Rough figures, taken from calculations and perturbed at random

When the gallium vacancy next to the hydrogen interstitial in wurtzite gallium nitride is calculated with approximate HSE, the E$_{bind}$ for E$_{F}$ at the CBM (positive means attraction) is 3.76 eV.
When hafnium-site lanthanum next to hafnium-site tantalum in ferroelectric orthorhombic hafnium oxide is calculated with approximate HSE (remark: some electrons of La_Hf–Ta_Hf(-5) may be the host's own; La_Hf–Ta_Hf(-5) may not be converged; some electrons of Ta_Hf(-4) may be the host's own), the E$_{bind}$ for (La$_\text{Hf}$-Ta$_\text{Hf}$)$^{-5}$ from La$_\text{Hf}^{-1}$ + Ta$_\text{Hf}^{-4}$ (positive means attraction) is -0.42 eV.
When silicon-site zirconium next to the silicon vacancy in alpha-quartz silica is calculated with approximate HSE (remark: Zr_Si–v_Si can rearrange into a lower defect), the E$_{bind}$ for (Zr$_\text{Si}$-V$_\text{Si}$)$^{0}$ from Zr$_\text{Si}^{0}$ + V$_\text{Si}^{0}$ (positive means attraction) is 1.86 eV.
We ran approximate HSE on aluminum-site germanium next to aluminum-site zirconium in alpha-alumina and found that its E$_{bind}$ for (Ge$_\text{Al}$-Zr$_\text{Al}$)$^{0}$ from Ge$_\text{Al}^{-1}$ + Zr$_\text{Al}^{+1}$ (positive means attraction) is 1.76 eV.